Surrogate-model predictions

We ran estimated r2SCAN+rVV10 on P-3m1 BaMg2P2(0001) on P42/nmc ZrO2(100) and found that its work of separation is 1.69 J m⁻².
We ran estimated r2SCAN+rVV10 on the YPd3(100)/NaBr(100) interface (remark: this method failed a lab check: work of separation) and found that its work of separation is 0.91 J m⁻².